These calculated values have been blurred a little, so none is exact.

This section concerns a Ga₀.₅₆₂₅Al₀.₄₃₇₅P/Ga₀.₂₅Al₀.₇₅P heterostructure, pseudomorphic on GaP(110), whose electron barrier from the first layer into the second in approximate HSE06 + SOC is about 0.10 eV.
At the approximate DFT (r2SCAN) level, the unrelaxed work of separation for a Lu₃Cd/ZrO₂ gate stack (remark: a learned potential made the glass) is about 4.6 J/m².
For the binding energy (positive if they attract) (between neutral defects) of S_Si–Se_Si in Si, approximate hybrid DFT (HSE06) yields about 1.8 eV.
We consider the Ru (101̄4) grain boundary with S at interstitial site 1, for which the approximate LDA (Quantum ESPRESSO, on a learned potential's structure) segregation energy per defect is about -2.51 eV.
What does approximate DFT (r2SCAN) give for the transition level above valence band (-1/-2) of Ge_Al–Ti_Al in alpha-Al₂O₃ (R3̄c)? about 6.32 eV.
Approximate r2SCAN+rVV10 with HSE06 band edges predicts the hole barrier from the lower sheet into the upper for a W₀.₅Mo₀.₅Te₂/WSTe van der Waals heterostructure (remark: this method failed a lab check: barrier for holes) to be about 0.2 eV.
As for P4mm BaTiO3(110) on Fm-3m CdO(100), the conduction offset (film less substrate) with approximate r2SCAN+rVV10 with HSE06 band edges comes out at about 1.15 eV.
Applied to N_O–Y_Ge in quartz-type GeO₂ (remark: N_O–Y_Ge(+3) can rearrange into a lower defect; N_O–Y_Ge(+3) may not be converged; N_O–Y_Ge can rearrange into a lower defect; the host may rearrange around N_O–Y_Ge(+2); a lower state of N_O–Y_Ge(+3) may be missing), approximate hybrid DFT (HSE06) gives the transition level below conduction band (+3/+2) as about 4.83 eV.
Within approximate r2SCAN+rVV10 with HSE06 band edges, the electron barrier for Fm-3m NbC(100) on Cmc21 Rb2S3(110) (remark: this method failed a lab check: a barrier's change between two metals on one substrate) comes to about 0.87 eV.
Method: approximate DFT (r2SCAN); property: valence band offset (In0.5Al0.5As less InP); structure: the interface of In0.5Al0.5As on InP(001); value: 0.02 eV.
[approximate r2SCAN+rVV10 with HSE06 band edges] The conduction offset (film less substrate) for the rhombohedral Ba₃As₂O₈ (0001)/aragonite-type LaBO₃ (011) heterointerface is about -0.23 eV.
The binding energy (positive if they attract) (between neutral defects) that approximate hybrid DFT (HSE06) assigns to F_O–La_Hf in monoclinic HfO₂ is about 6.07 eV.
The binding energy (positive if they attract) (Fermi level at the conduction band's bottom) for B_Al–Hf_Al in AlN, according to approximate hybrid DFT (HSE06), is 1.08 eV.
The approximate hybrid DFT (HSE06) data give the transition level above valence band (+1/-1) for Zr_La–Oᵢ in hexagonal La₂O₃ as 1.88 eV.
In the case of vacancy-assisted diffusion of substitutional gold on molybdenum sites in Mo, the vacancy formation energy from approximate DFT (r2SCAN) is about 3.01 eV.
Property: conduction offset (film less substrate); system: the layered LiNbO₂ (0001)/orthorhombic Ca₂SnO₄ (010) heterointerface; approximate r2SCAN+rVV10 with HSE06 band edges value: about 1.9 eV.
